Estimated by a model fitted to DFT

Within ML-hybrid DFT (HSE06), the In_C–Cl_C center in 4H-carborundum is found to have a binding energy (positive if they attract) (between neutral defects) of 1.86 eV.
The Mn_Mg–Cl_O center in magnesium monoxide was studied in ML-estimated hybrid DFT (HSE06), where its binding energy (positive if they attract) (Cl_O(+1) + Mn_Mg(+1) → Cl_O–Mn_Mg(+2)) equals -0.15 eV.
Br on O's site next to F on O's site in wurtzite ZnO (P63mc) was studied in ML-estimated hybrid DFT (HSE06), where its binding energy (positive if they attract) (Br_O(+1) + F_O(+1) → Br_O–F_O(+2)) equals -0.39 eV.
The Mg_Zr–In_Zr center in baddeleyite (zirconium(IV) oxide) was studied in estimated hybrid DFT (HSE06), where its binding energy (positive if they attract) (between neutral defects) equals 0.89 eV.
Within estimated hybrid DFT (HSE06), the Na_i–Mg_In center in cubic diindium trioxide is found to have a binding energy (positive if they attract) (Mg_In(-1) + Na_i(+1) → Mg_In–Na_i(0)) of 0.65 eV.
The Co_i–Cl_Ge center in germanium was studied in ML-estimated hybrid DFT (HSE06), where its binding energy (positive if they attract) (between neutral defects) equals 1.26 eV.
The Zr_Zn–P_Se center in zinc monoselenide was studied in ML-hybrid DFT (HSE06), where its binding energy (positive if they attract) (Fermi level at mid-gap) equals 1.17 eV.
Within ML-estimated hybrid DFT (HSE06), the Cr_i–Re_Al center in aluminium nitride is found to have a binding energy (positive if they attract) (Re_Al(+1) + Cr_i(+1) → Re_Al–Cr_i(+2)) of 0.35 eV.
Within estimated hybrid DFT (HSE06), the P_O–K_Cu center in cuprite red copper oxide is found to have a binding energy (positive if they attract) (Fermi level at the valence band's top) of 1.1 eV.
The Li_i–C_O center in hafnium zirconate (Pc, no. 7) (ordered mixed crystal) was studied in ML-hybrid DFT (HSE06), where its binding energy (positive if they attract) (C_O(0) + Li_i(+1) → C_O–Li_i(+1)) equals 0.44 eV.
The Co_i–As_C center in diamond (carbon) was studied in estimated hybrid DFT (HSE06), where its binding energy (positive if they attract) (As_C(+1) + Co_i(+1) → As_C–Co_i(+2)) equals -1.46 eV.
La on Si's site next to Sr on Si's site in Si2N2O (Cmc21) was studied in ML-hybrid DFT (HSE06), where its binding energy (positive if they attract) (between neutral defects) equals 1.45 eV.
Within ML-estimated hybrid DFT (HSE06), the Zr_La–Ba_Al center in rhombohedral lanthanum aluminium oxide is found to have a binding energy (positive if they attract) (Ba_Al(+1) + Zr_La(+1) → Ba_Al–Zr_La(+2)) of 0.67 eV.
Within ML-estimated hybrid DFT (HSE06), the Nb_Ga–La_Ga center in gallium monoarsenide is found to have a binding energy (positive if they attract) (La_Ga(0) + Nb_Ga(+2) → La_Ga–Nb_Ga(+2)) of 0.12 eV.
Li on Si's site next to Zn on Si's site in alpha-quartz SiO2 (P3221) was studied in ML-predicted hybrid DFT (HSE06), where its binding energy (positive if they attract) (between neutral defects) equals 3.36 eV.
The Na_Si–C_Si center in β-trisilicon tetranitride was studied in estimated hybrid DFT (HSE06), where its binding energy (positive if they attract) (C_Si(-2) + Na_Si(-3) → C_Si–Na_Si(-5)) equals -1.04 eV.
The Ta_Mo–Re_Mo center in 2H-moly disulfide (P63/mmc, no. 194) was studied in ML-hybrid DFT (HSE06), where its binding energy (positive if they attract) (Re_Mo(0) + Ta_Mo(-1) → Re_Mo–Ta_Mo(-1)) equals -0.06 eV.
S on Se's site next to interstitial C in 2H-WSe2 (P63/mmc) was studied in ML-hybrid DFT (HSE06), where its binding energy (positive if they attract) (S_Se(0) + C_i(+1) → S_Se–C_i(+1)) equals 0.27 eV.
The N_O–I_O center in ferroelectric orthorhombic hafnium(IV) oxide was studied in ML-estimated hybrid DFT (HSE06), where its binding energy (positive if they attract) (I_O(+1) + N_O(+3) → I_O–N_O(+4)) equals 0.44 eV.
Within ML-estimated hybrid DFT (HSE06), the N_i–Li_Ga center in gallium mononitride is found to have a binding energy (positive if they attract) (Fermi level at mid-gap) of 2.26 eV.
Within ML-estimated hybrid DFT (HSE06), As on O's site next to Cl on O's site in rutile GeO2 (P42/mnm) is found to have a binding energy (positive if they attract) (between neutral defects) of 2.05 eV.
Within surrogate hybrid DFT (HSE06), the C_i–O_Si center in elemental silicon is found to have a binding energy (positive if they attract) (O_Si(+1) + C_i(0) → O_Si–C_i(+1)) of 2.76 eV.
The Li_B–Li_B center in hexagonal boron nitride was studied in ML-predicted hybrid DFT (HSE06), where its binding energy (positive if they attract) (Li_B(-2) + Li_B(-1) → Li_B–Li_B(-3)) equals -0.62 eV.
The V_P–Y_In center in indium monophosphide was studied in surrogate hybrid DFT (HSE06), where its binding energy (positive if they attract) (Y_In(0) + v_P(+3) → Y_In–v_P(+3)) equals 0.04 eV.